At the ML-r2SCAN+U level, VMnSrF<sub>7</sub> (C2/c) shows a hole effective mass m<sub>p</sub>* of 21.3 m_e.
According to ML-DFT-r2SCAN, Nb2Ru3Si2 (R3m) has an E<sub>f</sub> of -0.61 eV/atom.
According to ML-r2SCAN+rVV10 with HSE06 band edges, a pyrochlore La<sub>2</sub>Zr<sub>2</sub>O<sub>7</sub>(110)/tetragonal AgAlSe<sub>2</sub>(110) junction has a valence band offset ΔE<sub>v</sub> (positive if lower in AgAlSe<sub>2</sub>) of -1.73 eV.
At the ML-r2SCAN+U level, Fr3VCl6·4H2O (Immm) shows a hole effective mass m<sub>p</sub>* of 13.8 m_e.
At the ML-r2SCAN+rVV10 level, the Re(10-10)–1L-PtTe<sub>2</sub> interface shows a rigid work of separation of 2.49 J/m^2.
At the ML-DFT-r2SCAN level, an amorphous SiO<sub>2</sub>–HfO<sub>2</sub> dielectric stack incorporating a layer of Ba–Lu–O with cation fractions of 75% Ba and 25% Lu (remark: a learned potential made the glass; this method failed a lab check; the HfO2 is largely crystalline) shows a ΔV<sub>th</sub> of -1.128 V.
At the ML-DFT-r2SCAN level, Zn and Si on each other's sites in ZnSiSbP (Cc) (charge: 0) shows a close anti-site pair energy of 0.84 eV.
According to ML-DFT-r2SCAN, the (001) InLuO<sub>3</sub> surface (Pnma) (from the bulk band edges) has a valence band maximum below the vacuum level of 5.79 eV.
According to ML-DFT-r2SCAN, NaSbZnSe<sub>3</sub> (P2<sub>1</sub>/c) has a bulk modulus K of 21.7 GPa.
According to ML-r2SCAN+rVV10, non-crystalline H<sub>23</sub>Si<sub>49</sub>Ta<sub>28</sub> (mass density 2.305 g cm⁻³) (remark: a learned potential made the glass) has an energy of formation of 0.09 eV/atom.
According to ML-r2SCAN+rVV10, SnSrK<sub>2</sub>Te<sub>4</sub> (I-42m) has a hole effective mass m<sub>p</sub>* of 0.85 m_e.
At the ML-DFT-r2SCAN level, Fe3CoPt (Cmmm) shows a rigidity modulus of 81 GPa.
According to ML-DFT-r2SCAN, the (0001) surface of CeNi3 (P63/mmc) has a specific surface energy of 1.47 J/m^2.
According to ML-r2SCAN+rVV10, Ti<sub>9</sub>Hf<sub>3</sub>Ge<sub>4</sub> (R-3m) has a bulk modulus K of 130 GPa.
At the ML-DD-RSH-CAM level, a Mg<sub>Dy</sub> center in Bi<sub>2</sub>DyO<sub>4</sub>I (P4/mmm) (remark: further charges may be stable; 4f levels left out) shows an acceptor ionization energy (0/−1) of 0.19 eV.
At the ML-DFT-HSE06 level, Sn<sub>2</sub>In<sub>3</sub>AgSe<sub>8</sub> (R3m) shows an estimated band-gap energy of 0.00 eV.
According to ML-RPBE, the (111) Re<sub>3</sub>Nd<sub>2</sub>N<sub>6</sub> surface (C2/c) has a RPBE adsorption energy of C of 2.14 eV.
At the ML-DFT-r2SCAN level, BaPtO3 (P63/mmc) shows an effective mass of electrons of 1.50 m_e.
According to ML-DFT-r2SCAN, VMnSrPS4O4 (C2/m, monoclinic) has an estimated band-gap energy of 0.94 eV.
At the ML-DFT-HSE06 level, Ba2Sr4Cu3Sb6O24 (Pccn) shows an ε<sub>inf</sub> of 3.98.
At the ML-DFT-r2SCAN level, SnAg<sub>4</sub>ZnHo<sub>2</sub>Te<sub>8</sub> (P-1) (remark: without LO-TO splitting) shows a highest-frequency Γ mode without LO–TO splitting of 182 cm⁻¹.
According to ML-r2SCAN on a learned potential's paths, Y interstitial migration in Y<sub>3</sub>GaP<sub>4</sub> (P-43m) (ion charge: 3, path: the easiest) has a migration barrier of 1.28 eV.
At the ML-r2SCAN+rVV10 level, the (106) ZnSiAsP surface (I2<sub>1</sub>2<sub>1</sub>2<sub>1</sub>) (from the bulk band edges) shows a valence band maximum below the vacuum level of 5.46 eV.
At the ML-DFT-r2SCAN level, the Ag2Ge2Tb(112) surface (I4/mmm, no. 139) shows an electron work function of 4.40 eV.